Be4N4Ti (space group P63) by ML-DFT-r2SCAN -> incompressibility 205 GPa
Fe2GaO9Sc3 (space group Cc) by ML-r2SCAN+U -> predicted bandgap 2.69 eV